Within ML-r2SCAN+rVV10, EuAgSb (P63/mmc) is found to have an optical dielectric constant (imaginary part, 633 nm) of 14.9.
Sr2TiSiO6 (P4/mmm) was studied in ML-r2SCAN shifted to the HSE06 gap, where its ideal PCE at 0.5 μm absorber thickness (direct transitions only) equals 0.3 %.